Machine-learning estimates, not calculations

{"compound": "α-W (110)/β-WP2 (010) stack", "method": "ML-predicted r2SCAN+rVV10", "ideal work of separation [J m⁻²]": 3.3}
{"compound": "Pmn21 Ag3AsS4(010) on Pmn21 Cu2CdGeS4(010)", "method": "ML-predicted r2SCAN+rVV10", "ideal work of separation [J m⁻²]": 0.72}
{"compound": "tetragonal CuAlS2 (110)/cubic Cs2TeCl6 (110) stack", "method": "ML-predicted r2SCAN+rVV10", "ideal work of separation [J m⁻²]": 0.41}
{"compound": "I41/amd YSi2(103) on Cmcm ScGe2(001)", "method": "ML-predicted r2SCAN+rVV10", "ideal work of separation [J m⁻²]": 1.64}
{"compound": "trigonal Tm2O2S (0001)/cubic YNiBi (110) stack", "method": "ML-predicted r2SCAN+rVV10", "ideal work of separation [J m⁻²]": 1.42}
{"compound": "hexagonal Co (0001)/orthorhombic SrZnO2 (001) stack", "method": "ML-predicted r2SCAN+rVV10", "remark": "this method failed a lab check: work of separation", "ideal work of separation [J m⁻²]": 1.72}
{"compound": "tetragonal BaZrN2 (001)/tetragonal InGaP2 (001) [zincblende (100)] stack", "method": "ML-predicted r2SCAN+rVV10", "ideal work of separation [J m⁻²]": 1.37}
{"compound": "hexagonal ScTe (10-10)/rhombohedral RbErS2 (0001) stack", "method": "ML-predicted r2SCAN+rVV10", "remark": "this method failed a lab check: work of separation", "ideal work of separation [J m⁻²]": 0.3}
{"compound": "α-Al (100)/monoclinic NbSe3 (001) stack", "method": "ML-predicted r2SCAN+rVV10", "ideal work of separation [J m⁻²]": 0.91}
{"compound": "Mg(0001) on TiSi2(001) (C49 structure)", "method": "ML-predicted r2SCAN+rVV10", "remark": "this method has passed no lab check, and failed one on pairs that react", "ideal work of separation [J m⁻²]": 1.79}
{"compound": "Ni (001)/ruthenium diboride-type OsB2 (110)", "method": "ML-predicted r2SCAN+rVV10", "remark": "this method has passed no lab check, and failed one on pairs that react", "ideal work of separation [J m⁻²]": 4.26}
{"compound": "fcc Co (111)/orthorhombic Pd3B (010) stack", "method": "ML-predicted r2SCAN+rVV10", "ideal work of separation [J m⁻²]": 2.76}